Within ML-r2SCAN+rVV10, cubic Pd3Sn(111) on orthorhombic CuSbS2(001) (remark: this method failed a lab check) is found to have a work of separation of 1.2 J/m². PrCoO3 (praseodymium cobalt oxide) [C2/c] was studied in ML-DFT-r2SCAN, where its electronic permittivity by r2SCAN equals 7.5.